Machine-learning estimates, not calculations

| Compound | Theory | Remark | Separation work [J/m^2] |
|---|---|---|---|
| Im-3m Mo(110) on I41md NbP(001) | ML-predicted r²SCAN+rVV10 | - | 4.7 |
| P63/mmc Be(0001) on F-43m AlP(111)B | ML-predicted r²SCAN+rVV10 | this method failed a lab check: work of separation | 1.46 |
| P-3m1 ZrTe2(0001)/P6/mmm LaCu2(10-11) stack | ML-predicted r²SCAN+rVV10 | - | 1.19 |
| Fm-3m PrH2(110)/Im-3m Ta(111) stack | ML-predicted r²SCAN+rVV10 | - | 2.5 |